Estimates, from a fitted model

# ML-estimated thermal conductivity [W/(cm K)]; ML-estimated enthalpy of formation [eV atom⁻¹]
V₅S₆ 0.0406, -1.18
CuTi₂O₅ 0.0376, -2.68
Nd₂WO₅ 0.0294, -3.18
BaCaCrNbO₆ 0.0225, -3.06
Yb3Al5S12 0.0203, -1.71
PRhSe3 0.0501, -0.34
BeGeSb₂ 0.215, 0.00
ordered Mg₂Si₀.₂₅Sn₀.₇₅ 0.0384, -0.26
Er2Zr2O7 0.0189, -3.84
LiNaIn₂Se₄ 0.0164, -0.97
CaNb₂S₃F₂₄ 0.0098, -2.45
SrBiO(PO₄) 0.0163, -2.50
Ca₀.₈Sr₀.₂O 0.081, -3.24
Ag₁₂Sb₄Se₁₃ 0.00248, -0.19
Hg₁.₉₈Zn₀.₀₂MoSe₄ 0.0075, -0.38
Bi₂Ni 0.177, -0.02